Surrogate-model predictions

Calculations on rhombohedral Sb2Te3(0001) grown on cubic SrCl2(111) with ML-r2SCAN+rVV10 yield a work of separation W_sep of 0.19 J/m^2.
Calculations on Al3Sc(111) on KTaO3(110) (cubic perovskite structure) with ML-r2SCAN+rVV10 (remark: this method failed a lab check: a work of adhesion's change between two substrates) yield a work of separation W_sep of 1.18 J/m^2.
Calculations on orthorhombic AuSn4(001) grown on TaN(11-20) [P-6m2] with ML-r2SCAN+rVV10 yield a work of separation W_sep of 2.13 J/m^2.
With ML-r2SCAN+rVV10, we obtain for cubic LaCd(100) grown on hexagonal Pt2Ge(10-10) a work of separation W_sep of 3.94 J/m^2.
Calculations on cubic NiMnSb(110) grown on cubic Ti3AlC(111) with ML-r2SCAN+rVV10 yield a work of separation W_sep of 3.19 J/m^2.
Calculations on cubic ThSe(100) grown on monoclinic Lu2Si2O7(010) with ML-r2SCAN+rVV10 (remark: this method failed a lab check: work of separation) yield a work of separation W_sep of 1.4 J/m^2.
Calculations on P6422 TaSi2(10-10) on I-42d CuGaS2(101) with ML-r2SCAN+rVV10 (remark: this method failed a lab check: work of separation) yield a work of separation W_sep of 1.73 J/m^2.
With ML-r2SCAN+rVV10, we obtain for cubic PrB6(111) grown on orthorhombic SrSn(001) a work of separation W_sep of 0.92 J/m^2.
Calculations on cubic Fe3Al(110) grown on cubic ScPt(111) with ML-r2SCAN+rVV10 yield a work of separation W_sep of 3.31 J/m^2.
Calculations on Cm InGa3N4(010) [wurtzite (11-20)] on I-4 ZnAl2Se4(100) with ML-r2SCAN+rVV10 yield a work of separation W_sep of 0.57 J/m^2.
With ML-r2SCAN+rVV10, we obtain for Pm-3m YMg(110) on Fm-3m BaF2(111) (remark: this method failed a lab check: work of separation) a work of separation W_sep of 0.8 J/m^2.
Calculations on Zr(0001) deposited on Ti-terminated orthorhombic perovskite-structured CaTiO3(010) with ML-r2SCAN+rVV10 (remark: this method failed a lab check: a work of adhesion's change between two substrates) yield a work of separation W_sep of 2.85 J/m^2.